Estimated by a model fitted to DFT

Compound	Theory	Remark	Result
LaPd3(110) on top of Nb3Te4(10-10)	estimated r2SCAN+rVV10	-	work per unit area to separate the interface into two free surfaces 1.89 J m-2
Na(110)/Si-ended Mo3Si(110)	estimated r2SCAN+rVV10	this method has passed no lab check, and failed one on pairs that react	reversible work per unit area to separate the interface into two free surfaces 1.45 J m-2